CsDyVBr6 (space group P312) / ML-r2SCAN+U+rVV10 / hole mass 33 m_e
ZnSiO3 (space group Cm) / ML-r2SCAN, averaged at 300 K, over all directions / mean hole mass 4 mₑ
CsVCdHg3S7 (space group Pnma) / ML-r2SCAN+rVV10 / hole mass 1.9 m_e
S14H24N6Cs2 (space group Cc) / ML-r2SCAN+rVV10 / hole mass 8 m_e
NaTiO(AsO4) (space group Pna21) / ML-r²SCAN / hole mass 4 m_e
MnVO4·H2O (space group C2/c) / ML-r2SCAN+U / hole mass 5 m_e
Ra2In2PdO3F6 (space group P-1) / ML-r²SCAN / hole mass 5 m_e
C4H4N2S2 (space group P2_1/c) / ML-r2SCAN+rVV10 / hole mass 4 m_e
Bi2H4Cl2Pt (space group P-1) / ML-r2SCAN+rVV10 / hole mass 0.8 m_e
Li5Lu2B5O13 (space group P-1) / ML-r²SCAN / hole mass 8 m_e
C6H6F2O5 (space group P-1) / ML-r2SCAN+rVV10 / hole mass 11 m_e
TlAgCeBr6 (space group P-31c) / ML-r2SCAN+rVV10 / hole mass 1.9 m_e